Machine-learning estimates for known or invented materials (not calculations)

CaFe3 (R-3m), (11-26) surface / ML-r2SCAN / specific surface energy: 1.33 J/m²